Estimated by a model fitted to DFT

We ran ML-predicted HSE06 on the 1NN complex of Sc substituting for Hf with N at a site normally held by O in polar orthorhombic HfO2 (remark: shallow levels aren't counted) and found that its (+4/+3) level measured from the valence band maximum is 1.22 eV.